Estimated by a model fitted to DFT

Au(111)–4H-type SiC(10−10) interface | surrogate r2SCAN+rVV10 (remark: this method failed its lab check) | work of interfacial separation per unit area 2.53 J/m2
R-3m Al4C3(0001) on Fm-3m LiI(111) | surrogate r2SCAN+rVV10 | interface separation energy 0.37 J/m2
cubic YZn(111) grown on tetragonal KInTe2(100) | surrogate r2SCAN+rVV10 (remark: this method failed a lab check: work of separation) | interface separation energy 1.6 J/m2
Fd-3m LaNi2(100) on Fd-3m MgSc2S4(100) | surrogate r2SCAN+rVV10 (remark: this method failed a lab check: work of separation) | interface separation energy 1.98 J/m2